ML-r2SCAN gives GaPbRbF6 (P-31c, No. 163) an electronic permittivity by r2SCAN of 2.26. ML-r2SCAN predicts that AlGaSe3 (Cc, No. 9) has an electronic permittivity by r2SCAN of 6.24.